Output of a DFT surrogate for known or invented materials.

Formula; Theory; Remark; Predicted E_Tauc [eV]
melt-quenched amorphous Si0.41Al0.34P0.25O1.19N0.51; ML-r2SCAN with HSE06's shift; "a learned potential made the glass; this method failed a lab check"; 5.67
melt-quenched amorphous TiO2–HfO2–Ta2O5–SrO (58.5 mol% TiO2, 25.5 mol% HfO2, 6.4 mol% Ta2O5, 9.6 mol% SrO); ML-r2SCAN with HSE06's shift; "a learned potential made the glass; this method failed a lab check"; 4.23
melt-quenched amorphous Hf0.54Sr0.46O0.79N0.5; ML-r2SCAN with HSE06's shift; "a learned potential made the glass; this method failed a lab check"; 3.35
melt-quenched amorphous Al2O3–SrO–HfO2 (46 mol% Al2O3, 29.2 mol% SrO, 24.8 mol% HfO2); ML-r2SCAN with HSE06's shift; "a learned potential made the glass; this method failed a lab check"; 5.73
melt-quenched amorphous Si0.63B0.23Li0.14O0.72N0.64; ML-r2SCAN with HSE06's shift; "a learned potential made the glass; this method failed a lab check"; 5.23
amorphous Hf62Zr32Fe6 oxide; ML-r2SCAN with HSE06's shift; "a learned potential made the glass; this method failed a lab check"; 4.84
amorphous B76Ti24 oxide; ML-r2SCAN with HSE06's shift; "a learned potential made the glass; this method failed a lab check"; 4.70
melt-quenched amorphous MgO–Ga2O3 (73.4 mol% MgO, 26.6 mol% Ga2O3); ML-r2SCAN with HSE06's shift; "a learned potential made the glass; this method failed a lab check"; 3.66
melt-quenched amorphous Ge6Te46S48 (at.%); ML-r2SCAN with HSE06's shift; "a learned potential made the glass; this method failed a lab check"; 0.78
melt-quenched amorphous CaO–SiO2 (75 mol% CaO, 25 mol% SiO2); ML-r2SCAN with HSE06's shift; "a learned potential made the glass; this method failed a lab check"; 5.28
melt-quenched amorphous P2O5–Al2O3–B2O3 (76 mol% P2O5, 14 mol% Al2O3, 10 mol% B2O3); ML-r2SCAN with HSE06's shift; "a learned potential made the glass; this method failed a lab check"; 7.60
melt-quenched amorphous ZrO2–La2O3–HfO2 (62.4 mol% ZrO2, 17.6 mol% La2O3, 20 mol% HfO2); ML-r2SCAN with HSE06's shift; "a learned potential made the glass; this method failed a lab check"; 5.22
melt-quenched amorphous Ga2O3–SnO2–SiO2 (38.9 mol% Ga2O3, 54.2 mol% SnO2, 6.9 mol% SiO2); ML-r2SCAN with HSE06's shift; "a learned potential made the glass; this method failed a lab check"; 2.76
melt-quenched amorphous SiO2–Al2O3–B2O3 (81.7 mol% SiO2, 9.5 mol% Al2O3, 8.9 mol% B2O3); ML-r2SCAN with HSE06's shift; "a learned potential made the glass; this method failed a lab check"; 7.34
melt-quenched amorphous Al27Ga14Si21As38 (at.%); ML-r2SCAN with HSE06's shift; "a learned potential made the glass; this method failed a lab check"; 1.73
melt-quenched amorphous Ta2O5–Nb2O5–SiO2 (52.7 mol% Ta2O5, 25.9 mol% Nb2O5, 21.4 mol% SiO2); ML-r2SCAN with HSE06's shift; "a learned potential made the glass; this method failed a lab check"; 4.44
melt-quenched amorphous Ta2O5–Y2O3 (83 mol% Ta2O5, 17 mol% Y2O3); ML-r2SCAN with HSE06's shift; "a learned potential made the glass; this method failed a lab check"; 4.73
melt-quenched amorphous Ge37Sb29Te26S8 (at.%); ML-r2SCAN with HSE06's shift; "a learned potential made the glass; this method failed a lab check"; 0.32
melt-quenched amorphous In4Ge52Te21S23 (at.%); ML-r2SCAN with HSE06's shift; "a learned potential made the glass; this method failed a lab check"; 0.44
amorphous La48Si41Zr11 oxide; ML-r2SCAN with HSE06's shift; "a learned potential made the glass; this method failed a lab check"; 5.85
amorphous Y58In42 oxide; ML-r2SCAN with HSE06's shift; "a learned potential made the glass; this method failed a lab check"; 3.47
amorphous In74Si26 oxynitride with 85% N; ML-r2SCAN with HSE06's shift; "a learned potential made the glass; this method failed a lab check"; 1.95
melt-quenched amorphous Sr42Sb22Te22Se14 (at.%); ML-r2SCAN with HSE06's shift; "a learned potential made the glass; this method failed a lab check"; 1.55
melt-quenched amorphous B2O3–La2O3–SrO–BaO (40 mol% B2O3, 20 mol% La2O3, 24 mol% SrO, 16 mol% BaO); ML-r2SCAN with HSE06's shift; "a learned potential made the glass; this method failed a lab check"; 6.01
amorphous Al70La30 oxynitride with 28% N; ML-r2SCAN with HSE06's shift; "a learned potential made the glass; this method failed a lab check"; 4.29
melt-quenched amorphous Mg0.58B0.42O0.76N0.3; ML-r2SCAN with HSE06's shift; "a learned potential made the glass; this method failed a lab check"; 4.86
melt-quenched amorphous Ge33Te55Se12 (at.%); ML-r2SCAN with HSE06's shift; "a learned potential made the glass; this method failed a lab check"; 0.59
melt-quenched amorphous ZrO2–SiO2–SrO (84 mol% ZrO2, 9 mol% SiO2, 7 mol% SrO); ML-r2SCAN with HSE06's shift; "a learned potential made the glass; this method failed a lab check"; 5.19
amorphous Si88N12 oxynitride with 45% N; ML-r2SCAN with HSE06's shift; "a learned potential made the glass; this method failed a lab check"; 5.00
melt-quenched amorphous HfO2–SiO2–Y2O3 (64.5 mol% HfO2, 26.2 mol% SiO2, 9.3 mol% Y2O3); ML-r2SCAN with HSE06's shift; "a learned potential made the glass; this method failed a lab check"; 5.73
melt-quenched amorphous La2O3–SrO (53.8 mol% La2O3, 46.2 mol% SrO); ML-r2SCAN with HSE06's shift; "a learned potential made the glass; this method failed a lab check"; 4.55
melt-quenched amorphous Ge23As20Se28S29 (at.%); ML-r2SCAN with HSE06's shift; "a learned potential made the glass; this method failed a lab check"; 1.73